Estimated by a model fitted to DFT

Crystal  Space group  System  Functional  Remark  Result
diamond cubic Si  -  (Ni_{i} + O_{i}) complex  estimated DFT-HSE06  -  Eb (> 0 is attractive) for neutral defects 0.36 eV
Y3Al5O12  Ia-3d, No. 230  interstitial vanadium diffusion, garnet, neutral  ML-predicted DFT-HSE06  -  migration barrier 0.78 eV
InP  F-43m  S migration by the vacancy mechanism, zinc-blende, on P's site, paired with a vacancy of P, charge -2  surrogate DFT-HSE06  -  migration barrier 2.37 eV
rhombohedral LaAlO3  R-3c  Ge on Al's site next to Mg on Al's site  ML-estimated DFT-HSE06  -  Eb (> 0 is attractive) for (Ge_{Al}–Mg_{Al}) (q = +2) formed from Ge_{Al} (q = +1) + Mg_{Al} (q = +1) 0.02 eV
ordered Hf0.5Zr0.5O2  Pc, No. 7  (Sc_{Hf} + Li_{i}) complex, atomically ordered alloy  ML-DFT-HSE06  shallow levels aren't counted  trap level Et − Ev (0/-2) 5.44 eV
3C-SiC  F-43m, No. 216  (S_{C} + S_{Si}) complex  ML-DFT-HSE06  shallow levels aren't counted  trap level Et − Ev (+4/+2) 0.21 eV
cubic BN  -  (Cl_{i} + Co_{i}) complex  ML-predicted DFT-HSE06  -  Eb (> 0 is attractive) for Fermi level at the conduction band minimum 0.83 eV
zincblende GaP  F-43m, No. 216  (Ta_{Ga} + H_{i}) complex  ML-predicted DFT-HSE06  -  Eb (> 0 is attractive) for (Ta_{Ga}–H_{i}) (q = +3) formed from Ta_{Ga} (q = +2) + H_{i} (q = +1) -0.64 eV